Machine-learning estimates for real and hypothetical materials

Compound & Method & Remark & Predicted Tauc-plot optical bandgap [eV] \\
\hline
melt-quenched amorphous Se$_{48}$As$_{26}$Sb$_{19}$Si$_{7}$ & ML-r2SCAN with HSE06's shift & a learned potential made the glass; this method failed a lab check & 1.30 \\
melt-quenched amorphous Sb$_{59}$Ga$_{41}$ & ML-r2SCAN with HSE06's shift & a learned potential made the glass; this method failed a lab check & 0.47 \\
amorphous Si68Al28Ni4 oxide & ML-r2SCAN with HSE06's shift & a learned potential made the glass; this method failed a lab check & 5.76 \\
amorphous Ta41Al31Ti20La8 oxide & ML-r2SCAN with HSE06's shift & a learned potential made the glass; this method failed a lab check & 4.45 \\
melt-quenched amorphous Nb$_{2}$O$_{5}$–PbO–ZrO$_{2}$ (41.8 mol% Nb$_{2}$O$_{5}$, 36.9 mol% PbO, 21.3 mol% ZrO$_{2}$) & ML-r2SCAN with HSE06's shift & a learned potential made the glass; this method failed a lab check & 3.95 \\
melt-quenched amorphous ZrO$_{2}$–GeO$_{2}$–Nb$_{2}$O$_{5}$ (50 mol% ZrO$_{2}$, 45.8 mol% GeO$_{2}$, 4.2 mol% Nb$_{2}$O$_{5}$) & ML-r2SCAN with HSE06's shift & a learned potential made the glass; this method failed a lab check & 4.84 \\
amorphous Cr74La26 oxide & ML-r2SCAN with HSE06's shift & a learned potential made the glass; this method failed a lab check & 3.88 \\
amorphous Ge16Te59S25 & ML-r2SCAN with HSE06's shift & a learned potential made the glass; this method failed a lab check & 0.76 \\
melt-quenched amorphous HfO$_{2}$-MgO (molar ratio 95:5) & ML-r2SCAN with HSE06's shift & a learned potential made the glass; this method failed a lab check & 5.48 \\
amorphous Ga59P23Sn18 oxide & ML-r2SCAN with HSE06's shift & a learned potential made the glass; this method failed a lab check & 3.74 \\
melt-quenched amorphous Sb$_{56}$Ca$_{25}$Se$_{19}$ & ML-r2SCAN with HSE06's shift & a learned potential made the glass; this method failed a lab check & 0.88 \\
melt-quenched amorphous Al$_{0.59}$Si$_{0.23}$Hf$_{0.18}$O$_{0.68}$N$_{0.68}$ & ML-r2SCAN with HSE06's shift & a learned potential made the glass; this method failed a lab check & 4.19 \\
melt-quenched amorphous Se$_{72}$Ge$_{13}$S$_{9}$As$_{6}$ & ML-r2SCAN with HSE06's shift & a learned potential made the glass; this method failed a lab check & 1.71 \\
amorphous Hf52Ta33Ti15 oxide & ML-r2SCAN with HSE06's shift & a learned potential made the glass; this method failed a lab check & 4.45 \\
amorphous S38Ge62 & ML-r2SCAN with HSE06's shift & a learned potential made the glass; this method failed a lab check & 0.60 \\
melt-quenched amorphous Ge$_{0.57}$Ga$_{0.43}$O$_{1.23}$N$_{0.37}$ & ML-r2SCAN with HSE06's shift & a learned potential made the glass; this method failed a lab check & 3.43 \\
amorphous Si48Ca24La16B12 oxynitride with 67% N & ML-r2SCAN with HSE06's shift & a learned potential made the glass; this method failed a lab check & 4.08 \\
melt-quenched amorphous La$_{2}$O$_{3}$–MgO (56.2 mol% La$_{2}$O$_{3}$, 43.8 mol% MgO) & ML-r2SCAN with HSE06's shift & a learned potential made the glass; this method failed a lab check & 4.90 \\
melt-quenched amorphous HfO$_{2}$-SiO$_{2}$-TiO$_{2}$-TeO$_{2}$ (molar ratio 51:21:17:11) & ML-r2SCAN with HSE06's shift & a learned potential made the glass; this method failed a lab check & 4.20 \\
melt-quenched amorphous SiO$_{2}$-HfO$_{2}$ (molar ratio 54:46) & ML-r2SCAN with HSE06's shift & a learned potential made the glass; this method failed a lab check & 6.04 \\
melt-quenched amorphous LaO$_{0.83}$N$_{0.45}$ & ML-r2SCAN with HSE06's shift & a learned potential made the glass; this method failed a lab check & 2.76 \\
melt-quenched amorphous Si$_{0.87}$La$_{0.13}$O$_{1.36}$N$_{0.38}$ & ML-r2SCAN with HSE06's shift & a learned potential made the glass; this method failed a lab check & 5.49 \\
melt-quenched amorphous Se$_{60}$Si$_{30}$S$_{6}$Ba$_{4}$ & ML-r2SCAN with HSE06's shift & a learned potential made the glass; this method failed a lab check & 2.64 \\
amorphous In38Zn37Mg25 oxide & ML-r2SCAN with HSE06's shift & a learned potential made the glass; this method failed a lab check & 2.27 \\